Crystal & Symmetry & System & Method & Remark & Transition level above valence band (+1/0) [eV] \\
\hline
BaTiO₃ (barium titanate) & No. 140 & F incorporated on the O sublattice (F_O) & ML-hybrid DFT (HSE06) & further charges may be stable & 3.25 \\
RbBa2TaNb2O10 & Cmcm & Ba on Ta's site & ML-r2SCAN with HSE06 band edges & further charges may be stable & 0.96 \\